* tetragonal SrO2 (strontium dioxide) (I4/mmm), (001)-oriented surface, from the bulk band edges: ML-r2SCAN meta-GGA IP 5.08 eV
* triclinic KSb2PO12Se2 (P-1), (011)-oriented surface, from the bulk band edges: ML-r2SCAN meta-GGA IP 6.84 eV
* orthorhombic FeTe2 (iron ditelluride) (Pnnm), (101)-oriented surface, from the bulk band edges: ML-HSE06 hybrid DFT IP 4.80 eV
* orthorhombic GaTm3S6 (Cmc2_1), (110)-oriented surface, from the bulk band edges: ML-HSE06 hybrid DFT (remark: 4f levels left out) IP 6.49 eV
* orthorhombic AgAl3Li2Se6 (Fdd2), (010)-oriented surface, from the bulk band edges: ML-HSE06 hybrid DFT IP 6.56 eV
* orthorhombic Bi3AlMgO7 (Cmme), (110)-oriented surface, from the bulk band edges: ML-r2SCAN meta-GGA IP 5.49 eV
* hexagonal MnInO3 (indium manganite) (P6_3/mmc), (10-11)-oriented surface, from the bulk band edges: ML-r2SCAN+U IP 4.71 eV
* monoclinic C4H3KMo2O4 (C2/c), (010)-oriented surface, from the bulk band edges: ML-r2SCAN+rVV10 IP 4.47 eV